Learned estimates of DFT results for materials that may not exist:

We ran ML-DFT-r2SCAN on crystalline ZrFe on amorphous ZrO2 with 2 O/nm² between them (remark: a learned potential made the glass; this method failed a lab check) and found that its effective work function of the metal on the dielectric is 3.58 eV.